Al2 Bi3 Cr1 O9 (No. 164)
functional: ML-r2SCAN+U
VB1–VB2 splitting in the spin channel of the VBM: 0.007 eV

Ti10SnP6 (P-31m)
functional: ML-r2SCAN
universal anisotropy factor AU: 0.37

N3 Ru2 (No. 116)
functional: ML-r2SCAN
universal anisotropy factor AU: 0.71

C31H24N9O (P1)
functional: ML-HSE06
predicted direct band gap: 1.45 eV

Zr2Au (I4/mmm)
functional: ML-r2SCAN
smallest eigenvalue of the unscreened plasma frequency tensor: 3.54 eV

Mg2 Rh1 (No. 139)
functional: ML-r2SCAN
imaginary part of the interband dielectric function at 2 eV: 13.6

Bi1 In1 Mn1 S4 (No. 164)
functional: ML-r2SCAN
VB1–VB2 splitting in the spin channel of the VBM: 0.070 eV

C1 N1 Sc4 (No. 74)
functional: ML-r2SCAN
optical reflectivity R at 633 nm: 40.4 %

Zn2Be17 (R-3m)
functional: ML-r2SCAN
Poisson's ratio ν: 0.145

Cr7 Ho8 O32 S1 (No. 23)
functional: ML-r2SCAN+U and HSE06
αel: 49.7 Å³ per formula unit

S4 Sn1 Sr2 (No. 40)
functional: ML-r2SCAN+rVV10 and r2SCAN
largest thickness-shear coupling k²: 13.9 %

Ca4 Ge1 Ir2 (No. 122)
functional: ML-r2SCAN
colour parameter L*: 74.6